Properties predicted by machine learning (not simulated directly).

1. amorphous 96.4SiO₂·3.6La₂O₃: an ML model of a learned potential mass density ρ_m 2.45 g cm⁻³
2. Ba6Nb5S17 (space group P1), (2-11) surface: ML-r2SCAN specific surface energy 0.38 J/m²
3. Y2TiO5 (space group Pnma), Pt on Ti's site: ML-r2SCAN with HSE06 band edges (remark: further charges may be stable) (1+/0) defect level above the top of the valence band 1.52 eV
4. La3Mg–amorphous ZrO2 interface: ML-r2SCAN (remark: a learned potential made the glass; this method failed a lab check) effective work function 3.57 eV
5. KO12Sb5 (space group R3m), (Sb_K + K_Sb) defect complex, charge: 0: ML-r2SCAN energy cost of swapping two nearby atoms 4.35 eV
6. Ag2COPt (space group Cmc2_1): ML-r2SCAN+rVV10 formation energy per atom -0.20 eV/atom
7. lanthanum cobalt oxyphosphide (space group P4/nmm): ML-HSE06 predicted energy band gap 0.00 eV
8. a-Al0.59Mg0.21Si0.14Ti0.06O1.495: ML-r2SCAN (remark: a learned potential made the glass) predicted gap with tail states 3.39 eV